Approximate values from a learned model for possibly hypothetical materials.

Formula, Method, Remark, Equilibrium wetting angle θeq [°]
Au(111) on top of Pd2Si(0001), ML-r2SCAN+rVV10, this method failed a lab check, 18